All values below are estimates from a machine-learned model of what the named method would give, not calculations or measurements. Some random noise has been added.

Next is the La monovacancy and one Nb atom in an interstitial position in adjacent positions in the hexagonal La2O3 lattice, where estimated HSE06 puts the binding energy (drop in energy from two distant neutral defects to one neutral pair) at 8.5 eV.
With exchange and correlation described by estimated HSE06, the neutral-pair binding energy (positive when the pair is more stable than its separate neutral parts) for one Re atom in place of a host Ga atom in the first coordination shell of an extra F atom between lattice sites in GaN is 1.9 eV.
Method: estimated HSE06; property: binding energy (separated minus paired, all defects neutral); structure: an extra C atom between lattice sites directly beside the Bi_Cd substitutional defect in CdTe (F-43m); value: about 1.6 eV.
[estimated HSE06] The defect-pair binding energy for a defect pair in monolayer MoS2 with a single Bi atom replacing Mo next to an extra O atom on the monolayer (remark: all defects neutral) is 0.91 eV.
If estimated HSE06 is used for a defect pair in rutile SnO2 with P occupying one O site next to Ba occupying one Sn site, the resulting binding energy (separated minus paired, all defects neutral) is 3.85 eV.
The table lists the estimated HSE06 pair stabilization energy (energy saved by combining two neutral defects into a neutral complex) for a single Ni interstitial paired with a single Au interstitial at nearest-neighbour distance in rutile TiO2 as 1.51 eV.
Estimated HSE06 | a single Sc interstitial with substitutional S on the Te site as its nearest neighbour in zinc-blende CdTe (remark: all defects neutral) | pair binding energy | 0.5 eV
For a system consisting of a defect pair in rutile GeO2 with C occupying one O site next to an interstitial F atom, the estimated HSE06 pairing energy (isolated neutral defects minus neutral pair, positive if bound) is 3.1 eV.
The value we adopt for the estimated HSE06 defect binding energy (pair and separate parts all uncharged, positive means bound) of a complex of Fe at an interstitial site and one Ni atom in place of a host Zr atom at nearest-neighbour separation in zircon, ZrSiO4 is about 6.7 eV.
Within the estimated HSE06 approximation, the defect-pair binding energy for Cl on the As sublattice in the first coordination shell of the As monovacancy in AlAs (remark: all defects neutral) takes the value 1.2 eV.
The value we adopt for the estimated HSE06 binding energy (cost of moving the two defects far apart, all species neutral) of Ga on the Sc sublattice next to the Nb-on-Sc substitution in Sc2O3 is 0.3 eV.
Note on a complex of substitutional Ag on the Ga site and a single Fe interstitial at nearest-neighbour separation in InGaAs2 (P-4m2) (remark: all defects neutral): pairwise binding energy with estimated HSE06 is 1.59 eV.
Evaluating the binding energy (neutral pair relative to its separate neutral parts, positive if bound) for B at an interstitial site next to Br on the O sublattice in quartz-type GeO2 with estimated HSE06 gives -0.36 eV.
Estimated neutral-pair binding energy (positive when the pair is more stable than its separate neutral parts) for B substituting for W directly beside an adsorbed Na atom in monolayer WS2 (estimated HSE06): 2.0 eV.
